# Properties predicted by machine learning for materials that may not exist (not first-principles results)

Calculations on TaTc on amorphous Al2O3 with 7 O/nm² between them with ML-r2SCAN (remark: a learned potential made the glass; this method failed a lab check) yield a WF_eff of 4.62 eV.